Output of a DFT surrogate for possibly hypothetical materials (not calculations):

ML-r2SCAN meta-GGA gives tetragonal IrHf3Sr2O10 in I4mm, no. 107 a ΔEf of -3.1 eV per atom.
ML-r2SCAN meta-GGA gives hexagonal Bi18Zn5O54 in P-62m, no. 189 a ΔEf of -0.8 eV per atom.
ML-DFT (PBEsol) gives triclinic HgLiCs2AsSeS7 in P-1, no. 2 a ΔEf of -0.6 eV per atom.
ML-r²SCAN+rVV10 predicts that tetragonal NbCs2SeBr5 in I4mm, no. 107 has a ΔEf of -1.5 eV per atom.